Crystal	Symmetry	Case	Method	Remark	Result
La6Ti3V3Co8Ni2	Fm-3m	-	ML-r²SCAN	-	shear modulus 31.8 GPa
tetragonal Na3Te2PO8	P-4m2	-	ML-r2SCAN, quasi-harmonic to first order	-	mean linear thermal expansion at 300 K by r2SCAN 20.1 10⁻⁶/K
monoclinic BiH2F	C2/c	absolute temperature 300 K	ML-r²SCAN	-	isotopically pure lattice thermal conductivity 1.75 W/(m K)
monoclinic PbFe3Nb8O24	P2	-	ML-r2SCAN+U, with HSE06's ε∞	-	static permittivity 33.3
amorphous SiO2/HfO2 with an oxide layer of 75% Gd and 25% Dy	-	-	ML-r²SCAN	a learned potential made the glass; this method failed a lab check; the HfO2 is largely crystalline	threshold shift -0.433 V
Bi(0001) deposited on Hf-ended SrHfO3(010)	-	-	ML-r2SCAN+rVV10	this method failed a lab check	work of separation 0.44 J/m²
SrSc2Te4	Cmcm	-	ML-HSE	-	estimated band gap 0.67 eV
FeSbSe	P213	neutral Se vacancy, Se-rich	ML-r²SCAN	-	defect formation energy 2.36 eV
interface of InAsP (93.75% P) with CdSeTe (93.75% Te), (001) orientation, at the in-plane lattice constant of InP	-	-	ML-HSE06 + spin-orbit coupling	this method failed a lab check	hole barrier from the first layer into the second -0.72 eV
HgPdF6	R-3	(0001) surface, from the bulk band edges	ML-r2SCAN+U	-	ionization energy 9.65 eV
hexagonal Rh2Sc	P63/mmc	-	ML-r2SCAN+rVV10	-	energy of formation -0.79 eV/atom
In(101) contact to monolayer SnSe2	-	-	ML-r2SCAN+rVV10	-	unrelaxed work of separation 0.88 J/m²